Rough figures, taken from calculations and perturbed at random

β-SiC, (Al_Si + B_C) complex; approximate hybrid DFT (HSE06); pair binding energy (energy cost of separating the pair) for (Al_Si–B_C)^- from Al_Si^- + B_C^0: 0.18 eV
HfO2 in Pca21, orthorhombic, (V_Hf + H_i) complex; approximate hybrid DFT (HSE06) (remark: the host may rearrange around v_Hf–H_i(0); v_Hf(0) can rearrange into a lower defect; the host may rearrange around v_Hf(0); v_Hf can rearrange into a lower defect); pair binding energy (energy cost of separating the pair) for neutral defects: 5.23 eV